Calculated results with some random noise added

Calculations on C on Si's site next to O on C's site in 3C-SiC (F-43m) with approximate HSE06 hybrid DFT yield an Eb (C_{Si}^0 + O_{C}^+ ⇌ (C_{Si}–O_{C})^+, positive if bound) of 1.98 eV.

Calculations on Lu on Hf's site next to Ta on Hf's site in monoclinic HfO2 (P21/c) with approximate HSE06 hybrid DFT yield an Eb (Fermi level at the conduction band minimum, positive if bound) of 0.02 eV.